ML estimates for known or invented materials:

According to ML-DFT-r2SCAN, Pt3CTe (P-3) has a least unscreened plasma energy over polarisations of 2.71 eV.
According to ML-DFT-r2SCAN, tetragonal GaPd5As (P4/mmm) has a least unscreened plasma energy over polarisations of 2.98 eV.